Estimates, from a fitted model

ML-estimated volume per atom [Å³]
TaMn2O4F, 12.04
Yb5B3, 21.6
Ge6H11OP, 14.91
RbMn3I7, 38.5
GdAu3Si7, 17.76
ErGd, 31.5
K2SrSb4O12, 14.28
Na4GaPO6, 12.61
NaK3FeBr6, 30.8
P42/n Sr3Be2Si1.5Ge1.5H2O12, 11.63
Sr3NiNb2O9 (strontium nickel niobate), 12.63
C6BH9O4, 9.40
C2/c KNaTiS3, 23.9
Dy3InN0.2O0.8, 22.0
Na0.16K1.84O, 21.1
ZnNiAs4O12, 12.02
Tm2CuH4C4N2, 11.22
Fe2Hg2H2Se2O11, 12.56
HgBC4S4, 19.80
Ca2Sc3Si6, 19.58
Ag2YbMoPO8, 13.57
Immm Sr2NiO3, 14.32
HfAg4S4, 21.4
Cu10Pb2S4Cl7O16, 16.00
MnNi2SiH2O6, 9.74
FeCr2H4NO8, 9.53
Ba4TiIn4S3O18, 15.42
RbF·H2Ag, 15.98
CdH10B2Ta2I4, 17.39
Sn7Rh3, 20.0
Pb7ClBr6, 31.9
LuK3As2O8, 15.72